Machine-learning estimates, not calculations

P6₃/mmc Co(0001)/I-42d ZnCN₂(110) interface by surrogate r²SCAN+rVV10 (remark: this method failed a lab check: work of separation) -> work of separation 0.96 J/m²
R-3m KBiS2(10-14) on R-3m KLuS2(10-14) by surrogate r²SCAN+rVV10 -> work of separation 0.94 J/m²
P213 PdGa(110) on I-42d CuBS2(101) by surrogate r²SCAN+rVV10 (remark: this method failed a lab check: work of separation) -> work of separation 1.51 J/m²
Pm-3m TbZn(110)/P3₁21 GaPO₄(10-10) interface by surrogate r²SCAN+rVV10 (remark: this method failed a lab check: work of separation) -> work of separation 1.73 J/m²
P4₂/mnm CoGa₃(100)/C2 Ni₅Ge₃(100) interface by surrogate r²SCAN+rVV10 -> work of separation 3.36 J/m²
C2/c Cu₆Sn₅(001)/I-4 ZnGa₂Se₄(100) interface by surrogate r²SCAN+rVV10 (remark: this method failed a lab check: work of separation) -> work of separation 0.66 J/m²
Pm-3m NiAl(110)/Pm-3m RbGeI₃(100) interface by surrogate r²SCAN+rVV10 (remark: this method failed a lab check: work of separation) -> work of separation 0.51 J/m²
Na(110) on TaN(11−20) (ε-TaN structure) by surrogate r²SCAN+rVV10 (remark: this method has passed no lab check, and failed one on pairs that react) -> work of separation 1.3 J/m²
Fm-3m K₂S(111)/P4₂/nmc HfO₂(100) interface by surrogate r²SCAN+rVV10 -> work of separation 0.57 J/m²
Fm-3m SnTe(110) on Pnma PrScO3(100) by surrogate r²SCAN+rVV10 -> work of separation 0.65 J/m²
Im-3m Ta(110) on Fm-3m Be2C(111) by surrogate r²SCAN+rVV10 (remark: this method failed a lab check: work of separation) -> work of separation 3.12 J/m²
C2/m CuAl(001) on Fm-3m Al(110) by surrogate r²SCAN+rVV10 -> work of separation 2.54 J/m²
Pm-3m LaMg(110)/Fm-3m Ir(110) interface by surrogate r²SCAN+rVV10 -> work of separation 4.64 J/m²
P6/mmm YSi₂(10-10)/Pm-3m SmRh(100) interface by surrogate r²SCAN+rVV10 -> work of separation 3.96 J/m²
Pnma Ca₃SiO(001)/I4/mmm Ba₂PbO₄(110) interface by surrogate r²SCAN+rVV10 -> work of separation 1.82 J/m²
R-3m Bi(0001) on I4/mmm SnF4(001) by surrogate r²SCAN+rVV10 (remark: this method failed a lab check: work of separation) -> work of separation 0.35 J/m²